ML estimates for real and hypothetical materials

formula	symmetry	functional	average electron effective mass [m_e]
titanium niobium ruthenium oxide TiNb2RuO8	P21, no. 4	ML-r2SCAN	2.6
RbMg(NO3)Br2	P63/mmc	ML-r2SCAN+rVV10	3
sodium zinc yttrium oxide NaZn2YO4	P-1, no. 2	ML-r2SCAN	0.4
molybdenum lead tungsten oxide Mo2Pb9WO18	P-421m, no. 113	ML-r2SCAN+rVV10	1.5
CuMn2Fe2(AsO4)4	Pm	ML-r2SCAN+U	4
Ge13H9BrO2	P-1	ML-r2SCAN+rVV10	0.7
Ga2AlS4	P4/nnc	ML-r2SCAN	0.8
Al4HfCSe6	F-43m	ML-r2SCAN+rVV10	0.4
BeSc2SiO6	P21/c, no. 14	ML-r2SCAN	3
BaCaCo2I2O12	P312, no. 149	ML-r2SCAN	3
potassium lutetium cobalt oxide KLuCoO3	Cmcm, no. 63	ML-r2SCAN+U	3
potassium silver beryllium chloride KAgBeCl4	P21/m, no. 11	ML-r2SCAN+rVV10	0.5
Ag2O3F3	P1	ML-r2SCAN+U	7
La6Zn3Ni3GeS19	Pbcm, no. 57	ML-r2SCAN+rVV10	1.6
Cd4ZnS5	I-4	ML-r2SCAN+rVV10	0.17
Sr2ZnH16C22N4O10	C2, no. 5	ML-r2SCAN+rVV10	8